Estimated by a model fitted to DFT

P6/mmm TaB2(0001) on P63/mmc ScTe(10-10)
functional: surrogate r²SCAN+rVV10
work of separation: 1.6 J/m²

cubic HfW$_2$ (111)/hexagonal LiPd (0001)
functional: surrogate r²SCAN+rVV10
work of separation: 4.45 J/m²

tetragonal Ti$_5$Se$_4$ (110)/tetragonal ZrH$_2$ (101)
functional: surrogate r²SCAN+rVV10
work of separation: 1.23 J/m²

P63/mmc V2GaC(10-10) on Pm-3m NiAl(110)
functional: surrogate r²SCAN+rVV10
work of separation: 2.02 J/m²

tetragonal TiGa$_3$ (101)/orthorhombic ZrGe$_2$ (010)
functional: surrogate r²SCAN+rVV10
work of separation: 2.72 J/m²

hexagonal Ti$_2$GaC (10$\bar{1}$0)/orthorhombic ZnCl$_2$ (010)
functional: surrogate r²SCAN+rVV10
remark: this method failed a lab check: work of separation
work of separation: 0.93 J/m²

cubic PbF$_2$ (110)/tetragonal Bi$_2$O$_2$Te (103)
functional: surrogate r²SCAN+rVV10
work of separation: 0.42 J/m²

orthorhombic TaIrTe$_4$ (001)/orthorhombic LaRh (010)
functional: surrogate r²SCAN+rVV10
work of separation: 1.24 J/m²

orthorhombic ZrGe$_2$ (010)/rhombohedral YOF (0001)
functional: surrogate r²SCAN+rVV10
remark: this method failed a lab check: work of separation
work of separation: 0.62 J/m²

tetragonal CuAlTe2(110) on a cubic Cs2PtCl6(100) substrate
functional: surrogate r²SCAN+rVV10
work of separation: 0.15 J/m²

hexagonal Hf$_5$Ge$_3$ (10$\bar{1}$0)/rhombohedral KLuS$_2$ (10$\bar{1}$4)
functional: surrogate r²SCAN+rVV10
remark: this method failed a lab check: work of separation
work of separation: 1.26 J/m²

hexagonal NiSb (0001)/tetragonal Hf$_2$Ge (112)
functional: surrogate r²SCAN+rVV10
work of separation: 3.82 J/m²

TiSi$_2$ (001) (Fddd)/tetragonal Ca$_3$BN$_3$ (110)
functional: surrogate r²SCAN+rVV10
remark: this method failed a lab check: work of separation
work of separation: 2.01 J/m²

orthorhombic InGaN$_2$ (010) [wurtzite (10-10)]/orthorhombic ZnGeN$_2$ (010)
functional: surrogate r²SCAN+rVV10
work of separation: 2.04 J/m²

Cu(111) on GaN(11−20) (wurtzite structure)
functional: surrogate r²SCAN+rVV10
remark: this method failed its lab check
work of separation: 1.77 J/m²

Pnma Ni2Ge(001) on I41md NbP(101)
functional: surrogate r²SCAN+rVV10
work of separation: 3.65 J/m²

tetragonal TiAl (001)/cubic PrCd (111)
functional: surrogate r²SCAN+rVV10
work of separation: 2.62 J/m²

Zn (0001)/TiB (101) (FeB structure) interface
functional: surrogate r²SCAN+rVV10
remark: this method has passed no lab check, and failed one on pairs that react
work of separation: 2.41 J/m²

cubic Pd (110)/tetragonal Mo$_2$N (001)
functional: surrogate r²SCAN+rVV10
work of separation: 3.53 J/m²

Li (110)/Ni$_2$Si (101) (Co2Si structure) interface
functional: surrogate r²SCAN+rVV10
remark: this method has passed no lab check, and failed one on pairs that react
work of separation: 2.56 J/m²

P42/mnm ZnF2(100) on Pm-3m Ca3PN(100)
functional: surrogate r²SCAN+rVV10
work of separation: 2.05 J/m²

Pm-3m ScAl3(111) on Fm-3m Au(100)
functional: surrogate r²SCAN+rVV10
work of separation: 3.07 J/m²

Pm-3m Ti3AlC(100) on Pm-3m PrHg(100)
functional: surrogate r²SCAN+rVV10
work of separation: 2.43 J/m²

tetragonal Y$_2$BiO$_2$ (101)/trigonal Nd$_2$O$_3$ (0001)
functional: surrogate r²SCAN+rVV10
remark: this method failed a lab check: work of separation
work of separation: 1.34 J/m²

orthorhombic SnS (100)/trigonal La$_2$O$_3$ (01$\bar{1}$1)
functional: surrogate r²SCAN+rVV10
work of separation: 0.56 J/m²

tetragonal Ni$_3$P (110)/orthorhombic Hf$_3$AlN (021)
functional: surrogate r²SCAN+rVV10
work of separation: 4.01 J/m²

orthorhombic ScGe$_2$ (010)/cubic RbCaF$_3$ (110)
functional: surrogate r²SCAN+rVV10
remark: this method failed a lab check: work of separation
work of separation: 1.03 J/m²

Ir (111)/V$_2$O$_5$ (001) (shcherbinaite structure) interface
functional: surrogate r²SCAN+rVV10
remark: this method failed a lab check: a work of adhesion's change between two substrates
work of separation: 0.96 J/m²

monoclinic Ni$_5$Ge$_3$ (100)/hexagonal YSi$_2$ (10$\bar{1}$0)
functional: surrogate r²SCAN+rVV10
work of separation: 3.43 J/m²

hexagonal Cd (0001)/cubic BP (110)
functional: surrogate r²SCAN+rVV10
remark: this method failed a lab check: work of separation
work of separation: 1 J/m²

tetragonal CuAlTe$_2$ (110)/rhombohedral CuAlO$_2$ (01$\bar{1}$2)
functional: surrogate r²SCAN+rVV10
work of separation: 0.77 J/m²

hexagonal Tl (0001)/hexagonal ZrB$_2$ (10$\bar{1}$1)
functional: surrogate r²SCAN+rVV10
work of separation: 1.62 J/m²